| formula | space group | system | theory | remark | result |
|---|---|---|---|---|---|
| amorphous Se<sub>39</sub>S<sub>39</sub>Sb<sub>22</sub> | - | - | ML-r2SCAN+rVV10 | a learned potential made the glass | Young's modulus 16.2 GPa |
| tetragonal Al1 Ga2 Zn9 | P4/mmm | neutral missing aluminum atom, at the Al-rich extreme | ML-r2SCAN | - | ΔE<sub>f</sub> 0.21 eV |
| monoclinic As10 Cl2 Ge1 H24 P2 | C2/c | - | ML-r2SCAN+rVV10 | - | formation energy per atom -0.15 eV/atom |
| Ti<sub>3</sub>Au/ZnO(000-1) | - | - | ML-r2SCAN | - | interfacial energy per unit area (γ<sub>int</sub>) -3.98 J m⁻² |
| trigonal La1 N2 V1(10-11) | P3<sub>1</sub>21 | - | an ML model of the study of adsorption in HSE06 (starting from r2SCAN's structures) | - | hybrid-DFT (HSE06) adsorption energy for *N -1.26 eV |
| tetragonal Co2 Si2 Tb1 | I4/mmm | - | ML-r2SCAN | - | formation energy per atom -0.79 eV/atom |
| tetragonal Ba3 Mo2 O14 Ru2 Ta1 | I-42m | - | ML-r2SCAN | - | estimated band gap 0.00 eV |
| HgCdTe (Hg fraction 0.625)/MgSeTe (Te fraction 0.75) heterojunction, coherently strained to (110)-oriented CdTe | - | - | ML-HSE06 + spin-orbit coupling | this method failed a lab check | valence band offset ΔE<sub>v</sub> (positive if lower in MgSe<sub>0.25</sub>Te<sub>0.75</sub>) 0.97 eV |
| tetragonal I1 P1 S2 Zn4 | I-42m | - | ML-r2SCAN | - | conduction-band effective mass 0.202 m_0 |
| monoclinic Cr8 F60 Ge3 Pt6 W2 | P2<sub>1</sub> | - | ML-r2SCAN+U+rVV10 | - | shear modulus of elasticity 19.4 GPa |
| monoclinic C3 Ca2 Mo2 | C2/m | - | ML-PBEsol | - | bulk modulus K 116 GPa |
| amorphous SrO-Al<sub>2</sub>O<sub>3</sub>-P<sub>2</sub>O<sub>5</sub> (23.9 mol% Al<sub>2</sub>O<sub>3</sub> and 5.2 mol% P<sub>2</sub>O<sub>5</sub>, balance SrO) | - | - | ML-r2SCAN with HSE06's shift | a learned potential made the glass; this method failed a lab check | estimated Tauc gap energy E<sub>T</sub> 4.95 eV |
| monoclinic Nb1 Te6 Y1 | C2/m | - | ML-r2SCAN+rVV10 | - | estimated band gap 0.00 eV |
| InGaN (In fraction 0.1875)/GaN heterojunction, coherently strained to (0001)-oriented Al<sub>0.8125</sub>Ga<sub>0.1875</sub>N | - | - | ML-HSE06 + spin-orbit coupling | this method failed a lab check | conduction band offset ΔE<sub>c</sub> (positive if lower in In<sub>0.1875</sub>Ga<sub>0.8125</sub>N) 0.59 eV |
| tetragonal Fe8 Ti9 | I4/mmm | - | ML-r2SCAN | - | formation energy per atom -0.17 eV/atom |
| Sr2RhPt3Si4 | Fmm2 | - | ML-r2SCAN | - | bulk modulus K 124 GPa |
| RbF·2H2O | Pmc21 | (110) surface, from the bulk band edges | ML-r2SCAN+rVV10 | - | ionization energy 6.56 eV |
| rhombohedral Ca1 Cd2 Np1 O6 | R3 | - | ML-HSE06 | - | estimated band gap 3.79 eV |
| triclinic C<sub>26</sub>H<sub>18</sub>F<sub>4</sub>CoN<sub>4</sub>O<sub>2</sub> | P-1 | - | ML-r2SCAN+rVV10 | - | estimated band gap 1.42 eV |
| cubic Al3 C1 Ta3 | I2<sub>1</sub>3 | - | ML-r2SCAN | - | formation energy per atom -0.36 eV/atom |
| La(001) coating on AlF<sub>3</sub>(10−10) (rhombohedral trifluoride structure) | - | - | ML-r2SCAN+rVV10 with HSE06 band edges | - | barrier height Φ<sub>Bn</sub> 2.43 eV |
| largely disordered BeTa on amorphous HfO2 | - | - | ML-r2SCAN | a learned potential made the glass; this method failed a lab check | gate electrode EWF 3.69 eV |
| amorphous Ta<sub>2</sub>O<sub>5</sub>-Al<sub>2</sub>O<sub>3</sub>-ZrO<sub>2</sub> (33.9 mol% Ta<sub>2</sub>O<sub>5</sub> and 27.4 mol% Al<sub>2</sub>O<sub>3</sub>, balance ZrO<sub>2</sub>) | - | - | ML-r2SCAN with HSE06's shift | a learned potential made the glass; this method failed a lab check | estimated Tauc gap energy E<sub>T</sub> 4.90 eV |
| amorphous Al<sub>0.46</sub>Si<sub>0.29</sub>Y<sub>0.25</sub>O<sub>1.34</sub>N<sub>0.2</sub> | - | - | ML-r2SCAN+rVV10 | a learned potential made the glass | Young's modulus 122 GPa |
| orthorhombic Al1 Li2 Pt5 | Immm | - | ML-r2SCAN+rVV10 | - | shear modulus of elasticity 74 GPa |
| In<sub>0.3125</sub>Ga<sub>0.6875</sub>As<sub>0.375</sub>Sb<sub>0.625</sub>/In<sub>0.8125</sub>Al<sub>0.125</sub>Ga<sub>0.0625</sub>As<sub>0.875</sub>Sb<sub>0.125</sub> heterojunction, coherently strained to (001)-oriented Al<sub>0.0625</sub>Ga<sub>0.9375</sub>Sb | - | - | ML-HSE06 + spin-orbit coupling | this method failed a lab check | valence band offset ΔE<sub>v</sub> (positive if lower in In<sub>0.8125</sub>Al<sub>0.125</sub>Ga<sub>0.0625</sub>As<sub>0.875</sub>Sb<sub>0.125</sub>) 0.36 eV |
| hexagonal C2 P1 Sn1 V4(11-21) | P-6m2 | - | ML-r2SCAN | - | surface formation energy 1.71 J m⁻² |
| 2L-TaNiTe<sub>2</sub> | - | - | ML-r2SCAN+rVV10 | this method failed a lab check | separation work 0.372 J m⁻² |
| amorphous Ta48Y52 | - | - | ML-r2SCAN | a learned potential made the glass; the modulus is about 15% above a fully relaxed glass's | Young's modulus 57 GPa |
| Zr | P63/mmc | dilute Ti solute | ML-r2SCAN | - | solution energy relative to the elemental solute 0.26 eV |
| Ba2InSbO6 | Fm-3m | - | ML-r2SCAN | - | low-frequency dielectric constant 17.9 |
| amorphous SiO2/HfO2 with an oxide layer of 75% Zr and 25% Tb | - | - | ML-r2SCAN | a learned potential made the glass; this method failed a lab check; the HfO2 is largely crystalline | threshold-voltage change (ΔV<sub>TH</sub>) -0.163 V |